Approximate values: calculated results with some random noise added.

As for interstitial aluminum (Alᵢ) diffusion in zincblende gallium monophosphide (+3 charge state), the migration energy (Em) for three-dimensional transport with approximate HSE06 hybrid DFT comes out at about 1.30 eV.
Evaluating the migration energy (Em) for three-dimensional transport for interstitial carbon (Cᵢ) diffusion in ordered zincblende Si₀.₅Ge₀.₅ (neutral) with approximate r2SCAN meta-GGA gives 1.0 eV.
For interstitial copper (Cuᵢ) diffusion in rutile tin(IV) oxide (+2 charge state, unpaired electrons: 1), approximate r2SCAN meta-GGA gives the migration barrier along [0 0 1] as about 0.49 eV.
If approximate r2SCAN meta-GGA is used for Co migration by the interstitial mechanism in In2O3 (Ia-3, bixbyite, charge +3) (remark: At the highest saddle the closed shell isn't the lowest electronic state; If the spin changes on the way, to 2 unpaired electrons, the barrier in r2SCAN in the smaller cell could be as low as 1.27 eV; If the spin changes on the way, to 4 unpaired electrons, the barrier in r2SCAN could be as low as 1.04 eV; If the spin changes on the way, to 4 unpaired electrons, the barrier in HSE06 could be as low as 0.83 eV), the resulting migration energy (Em) for three-dimensional transport is about 2.31 eV.
If you need the migration energy (Em) for three-dimensional transport for interstitial arsenic (Asᵢ) diffusion in rhombohedral lithium metatantalate (+3 charge state), approximate r2SCAN meta-GGA gives about 2.88 eV.
System: diffusion of nitrogen-site fluorine via nitrogen vacancies in rocksalt titanium(III) nitride; functional: approximate r2SCAN meta-GGA; migration energy (Em) for three-dimensional transport: about 2.2 eV.
Note that the approximate HSE06 hybrid DFT migration barrier along [0 0 1] for diffusion of oxygen-site carbon via oxygen vacancies in α-quartz germanium oxide (-2 charge state) is about 2.3 eV.
Estimated migration barrier along [0 0 1] for interstitial gallium (Gaᵢ) diffusion in β-trisilicon tetranitride (+1 charge state) (approximate r2SCAN meta-GGA): 0.2 eV.
